Crystal  Space group  Method  Rms Fermi velocity [×10⁵ m/s]
In4Zn3MgSr2  P-4m2  ML-r²SCAN  8.2